formula	space group	system	method	remark	result
FeNi5Pt2	Pm	(100) surface	ML-DFT-r2SCAN	-	surface energy per unit area 2.2 J m⁻²
CuSe2 on BeTe(110)	-	-	ML-DFT-r2SCAN	-	energy per unit interface area 0.3 J m⁻²
cubic LaRh2 (111) contact to zircon-type calcium chromate (100)	-	-	ML-r²SCAN+rVV10 with HSE06 band edges	this method failed a lab check	n-type SBH 0.2 eV
a-GeO2-ZrO2-B2O3 (molar ratio 89.3:9.1:1.5)	-	-	ML-DFT-r2SCAN	a learned potential made the glass	εs 6.4
bilayer Nb2Se6I	-	-	ML-r²SCAN+rVV10	this method failed a lab check	work of separation 0.29 J m⁻²
Ca2Ag intermetallic	Fm-3m, no. 225	(211) surface plane	ML-r²SCAN+rVV10	-	WF 2.9 eV
Ge1 N5 Nb1 Zr7	R-3m, no. 166	-	ML-DFT-r2SCAN	-	resistivity ρ at 300 K 58 micro-ohm cm
Co12 Mo2 P15 Si3	P-1, no. 2	-	ML-DFT-r2SCAN	-	estimated energy band gap 0.0 eV
β-Al0.25In0.25Ga1.5O3–β-Ga1.5Al0.5O3 heterointerface, (010) orientation, at the in-plane lattice constant of β-Al0.75Ga1.25O3	-	-	an ML model of a dielectric-dependent hybrid + SOC	this method failed a lab check	electron barrier from β-Al0.25In0.25Ga1.5O3 into β-Al0.5Ga1.5O3 0.6 eV
In0.75Al0.125Ga0.125As–In0.125Al0.375Ga0.5As heterointerface, (001) orientation, at the in-plane lattice constant of InP	-	-	ML-HSE06 + SOC	this method failed a lab check	hole barrier from In0.75Al0.125Ga0.125As into In0.125Al0.375Ga0.5As 0.1 eV
thallium selenide (Tl2Se5)	C2/m, no. 12	-	ML-DFT-HSE06	-	estimated energy band gap 0.7 eV
a-Y2O3–Al2O3–SiO2 (27.7 mol% Y2O3, 26.2 mol% Al2O3, 46.2 mol% SiO2)	-	-	ML-r²SCAN+rVV10	a learned potential made the glass	elastic modulus 105 GPa
C2 Fe1 S1 Ti4	P-6m2, no. 187	-	ML-DFT-HSE06	-	estimated energy band gap 0.0 eV
NaLi2Co3O6	C2/m	-	ML-DFT-HSE06	-	estimated energy band gap 4.2 eV
KLiBaCoF6	F-43m	-	ML-DFT-HSE06	-	estimated energy band gap 5.1 eV
cesium lead vanadium oxide (CsPbVO4)	P21/m, no. 11	-	ML-DFT-r2SCAN	-	hole effective mass 4 m_0
tantalum iron aluminum antimonide (Ta2Fe2AlSb)	I-42d, no. 122	-	ML-DFT-r2SCAN	-	electron band mass 0.6 m_0
Li3DyNi8Sn4 intermetallic	Pm-3m, no. 221	(100) surface plane	an ML model of the study of adsorption in HSE06+D4 (starting from r²SCAN's structures)	-	energy change on fluorine adsorption using the HSE06 hybrid functional with Grimme's D4 dispersion -2.0 eV
ordered Cd0.75Zn0.25Te	Pmn21, no. 31	-	ML-DFT-HSE06	-	E_f -0.6 eV/atom
amorphous Nb9Se72Ta19	-	-	ML-r²SCAN+rVV10	a learned potential made the glass	E_form -0.7 eV/atom
a-Sr58Se35As7	-	-	ML-DFT-r2SCAN	a learned potential made the glass	εs 15
1L α-In2Se3 (tetrahedral indium down) supported on iridium ditelluride	-	-	ML-r²SCAN+rVV10	-	work of adhesion W_adh for rigid separation 0.3 J m⁻²
amorphous SiO2/HfO2 stack with an oxide layer whose cations are 75% lithium and 25% tungsten	-	-	ML-DFT-r2SCAN	a learned potential made the glass; this method failed a lab check; the HfO2 is largely crystalline	ΔVt -0.80 V
La2PtCu intermetallic	Amm2, no. 38	-	ML-DFT-r2SCAN	-	rigidity modulus 14 GPa